Estimates, from a fitted model

# ML-estimated thermal conductivity λ [W m⁻¹ K⁻¹]; ML-estimated CTE [ppm/K]; ML-estimated Debye temperature Θ_D [kelvin]; ML-estimated volume per atom [Å³]; ML-estimated temperature of fusion [kelvin]
Hf₃Sb₄Au₃ 1.9 11.0 226 22 1500
ZrSnBi 14 12.7 243 25 1400
Rb2WI6 0.63 33.3 98.9 40 800
Al₀.₄₉Ga₀.₅₁As 17 5.5 359 23 1500
Ca₂BeP₂ 3.4 12.8 451 21 1700
SrMgAsHO5 2.1 11.2 453 11.8 1400
Zn₅.₅₁GaSn₀.₄₉O₈ 8 6.4 433 11.8 1800
Ca₃GaSb₃ 1.5 15.3 246 29 1400
KAlS₂ 2.3 22.3 262 25 1300
Ca₂KSbTe₄ 0.8 21.4 185 34 1300
CaAl₂As₂ 7.7 10.3 363 23 1700
ZnLa2NiO5 3.0 12.8 395 12.6 2000
Bi₂Te₂.₁₇Se₀.₈₃ 1.0 15.0 166 33 880
TbMo₄As₁₂ 3.5 9.7 368 18.2 1600
MoS₀.₅₈Se₁.₄₂ 24 8.9 274 19.4 1500
Zr₀.₉₆N₀.₀₄ 14 7.1 282 23 1800
YbScO₃ 4.3 8.3 496 12.0 2600
Zr₂FeSi₃O₁₁ 3.6 3.2 596 12.1 1800
AlNi0.95Pd0.05 (space group Pm-3m) 76 13.8 478 12.1 1800
InN₅Sr₄Zr 1.9 11.0 354 17.8 1700
Yb₂Er₂Si₆Sb₂O₂₁ 3.6 4.0 467 13.0 1900
Li₂O₆SZr (space group R3) 3.2 13.4 564 10.8 1400
BaBiBrO₂ (space group Cmcm) 1.1 18.1 188 23 1300
Ca5Al2Bi6 1.0 17.2 177 31 1100